Formula  Symmetry  Case  Functional  Result
Co₅B₃  P6₃/mcm  (0001) surface plane  ML-RPBE  ΔE_H (RPBE) -0.44 eV
Ba₃OS₂  C2/c  (1 1 0) surface plane  an ML model of the study of adsorption in HSE06+D4 (starting from r2SCAN's structures)  F adsorption energy (HSE06+D4) -0.16 eV
Cu6NaO8  Fm-3m  (111) surface  ML-RPBE  ΔE_N (RPBE) 2.18 eV
Cu2SnSiAs4  I-4  (100) surface  ML-RPBE  ΔE_H (RPBE) -0.18 eV
Ba₂RuAu  P6₃/mmc  (0001) surface plane  ML-RPBE  ΔE_N (RPBE) 0.39 eV
Gd₂RuIn  P4/mmm  (1 0 2) surface plane  ML-RPBE  adsorption energy of CO calculated with the RPBE functional -1.96 eV
Y₂NiGa  P2₁/m  (1 0 1̄) surface plane  ML-RPBE  adsorption energy of CO calculated with the RPBE functional -1.95 eV
Cr₃SbTe₂O₁₀  P2₁2₁2₁  (2 0 1) surface plane  ML-DFT (r2SCAN)  r2SCAN-calculated chlorine adsorption energy ΔE_Cl -0.88 eV
BaGe2O4  P21/c  (101) surface  an ML model of the study of adsorption in HSE06+D4 (starting from r2SCAN's structures)  adsorption energy E_ads of OH calculated using HSE06 with the D4 dispersion correction 0.92 eV
ZnAt2  Pbca  (100) surface  an ML model of the study of adsorption in HSE06+D4 (starting from r2SCAN's structures)  adsorption energy E_ads of CO calculated using HSE06 with the D4 dispersion correction -0.19 eV
TiGe₆₄  P4̄3m  (1 0 0) surface plane  ML-DFT (r2SCAN)  E_ads of H₂O (r2SCAN) -0.77 eV
B2 YbRh  -  (2 1 1) surface plane  ML-DFT (r2SCAN)  r2SCAN-calculated sulfur adsorption energy ΔE_S -2.89 eV